Machine-learning estimates, not calculations

compound	space group	system	functional	result
diamond cubic Si	Fd-3m	interstitial K next to interstitial vanadium (V, which isn't a vacancy)	ML-HSE06	E_bind for Fermi level in the middle of the gap (energy released on pairing) -0.01 eV
rutile TiO2	-	complex of substitutional Sc on the Ti sublattice and Zn in place of one Ti atom	estimated HSE06	binding energy (positive if they attract) (Sc_Ti(0) + Zn_Ti(0) → Sc_Ti–Zn_Ti(0)) 0.45 eV